The following values are all machine-learning estimates of the named functional's results, rather than calculations or measurements. Some random noise has been added.

The estimated HSE06 data give the pairing energy (isolated defects minus complex) for neutral pair from neutral constituents for H on C's site next to interstitial Nb in 3C-SiC (F-43m) as about 4.7 eV.
Checked the estimated HSE06 pair binding energy (isolated defects minus complex) for neutral pair from neutral constituents for the (O(As) + Hfᵢ) complex in cubic boron monoarsenide and got 3.8 eV.
For a Cr–Sb defect pair (Cr_Ge–Sb_O) in α-quartz germanium dioxide, the estimated HSE06 binding energy (positive if they attract) (between neutral defects) is 0.47 eV.
Method: estimated HSE06; property: E_b (positive if bound) for neutral pair from neutral constituents; structure: S at the C position complexed with W at the Si position in 3C-SiC (F-43m, cubic); value: 1.8 eV.
Checked the estimated HSE06 association energy for neutral defects (isolated defects minus complex) for interstitial H next to interstitial Ru in bixbyite In2O3 (Ia-3) and got 0.22 eV.
For the arsenic–fluorine complex (As_{Hf}–F_{O}) in ferroelectric orthorhombic HfO2, the estimated HSE06 association energy (energy cost of separating the pair) for neutral pair from neutral constituents is about 2.2 eV.
With the estimated HSE06 functional, the binding energy (positive if they attract) (between neutral defects) for B on Zr's site next to Cl on O's site in monoclinic ZrO2 (P21/c) works out to 4.9 eV.
